| Formula | Symmetry | Case | Method | Remark | Result |
|---|---|---|---|---|---|
| InN (10-10) (P63mc)/HfSe3 (001) (P21/m) interface | - | - | ML-r2SCAN+rVV10 with HSE06 band edges | - | valence offset (film less substrate) -0.2 eV |
| La3Lu5O12 | Ia-3d, cubic | La diffusion via vacancies, ion charge: 3, path: the easiest | ML-r2SCAN on a learned potential's paths | - | migration barrier 2.6 eV |
| Ti3Al (0001) (P63/mmc)/InSb (110) (F-43m) | - | - | ML-r2SCAN+rVV10 with HSE06 band edges | this method failed a lab check | electron barrier -0.3 eV |
| YZn8 | I4/mmm, tetragonal | - | ML-DFT (r2SCAN) | - | predicted band gap 0.0 eV |
| Sc5C3As | Pnnm | - | ML-DFT (r2SCAN) | - | formation energy -0.8 eV/atom |
| Ag2Al2TeSe3 | C2, monoclinic | - | an ML model of an optimally tuned hybrid with spin-orbit coupling | - | predicted band gap 2.6 eV |
| film of Ta2C on AlP (001) | - | - | ML-r2SCAN with HSE06 band edges | this method failed a lab check | electron barrier 0.5 eV |
| stack with a mixed oxide of lutetium (50%) and titanium (50%) between amorphous SiO2 and amorphous HfO2 | - | - | ML-DFT (r2SCAN) | a learned potential made the glass; this method failed a lab check; the HfO2 is largely crystalline | threshold shift -0.09 V |
| NaAg2SbSeS3 | P21/c, monoclinic | - | ML-DFT (r2SCAN) | - | bulk modulus 28 GPa |
| 2L-Nb3Br8 | - | - | ML-r2SCAN+rVV10 | this method failed a lab check | work of separation 0.24 J/m² |
| WMg2Te2S4 | P2/c, monoclinic | - | ML-hybrid DFT (HSE06) | - | predicted band gap 0.0 eV |
| film of Y3Si5 on GaN (10-10) | - | - | ML-r2SCAN with HSE06 band edges | this method failed a lab check | electron barrier 0.7 eV |
| Sc4SeBi2 | R-3m, rhombohedral | (10-17)-oriented surface | ML-DFT (r2SCAN) | - | surface energy 0.7 J/m2 |
| non-crystalline Zn0.57Si0.28W0.15O1.58 | - | - | ML-r2SCAN+rVV10 | a learned potential made the glass | Young's modulus 68 GPa |
| RbMnCl3 | R-3m, rhombohedral | - | ML-r2SCAN+U+rVV10 | without LO-TO splitting | highest zone-center phonon frequency 280 cm-1 |
| In0.4375Al0.5625As0.5625Sb0.4375/GaAs0.5Sb0.5 on GaSb(001) | - | - | ML-HSE06 with spin–orbit coupling | this method failed a lab check | electron barrier from the first layer into the second -0.4 eV |
| film of CoAl on GaN (10-10) | - | - | ML-DFT (r2SCAN) | - | interface energy 1.8 J/m² |
| LaY0.5Al0.5O3/SrSn0.25Hf0.75O3 heterojunction, (001) orientation, at the in-plane lattice constant of KNbO3 | - | - | an ML model of a dielectric-dependent hybrid with spin–orbit coupling | this method failed a lab check | hole barrier from the first layer into the second 0.6 eV |
| Cr3Re2C4 | Pm, monoclinic | neutral Re monovacancy (V_Re), Re-rich | ML-DFT (r2SCAN) | - | formation energy 3.3 eV |
| non-crystalline Ta0.58Bi0.25Si0.17O2.17 | - | - | ML-r2SCAN+rVV10 | a learned potential made the glass | formation energy -2.7 eV/atom |
| HfTa2B2 | Immm | - | ML-r2SCAN, quasi-harmonic to first order | - | mean linear thermal expansion at 300 K by r2SCAN 5 10⁻⁶/K |
| amorphous Al2O3/LaSc interface | - | - | ML-DFT (r2SCAN) | a learned potential made the glass; this method failed a lab check | effective work function 3.4 eV |
| Co2Cu3Al3 | Pmmm, orthorhombic | - | ML-DFT (r2SCAN) | - | plasma frequency 4.4 eV |
| GdAgGe | P-62m | - | ML-DFT (r2SCAN) | - | predicted band gap 0.0 eV |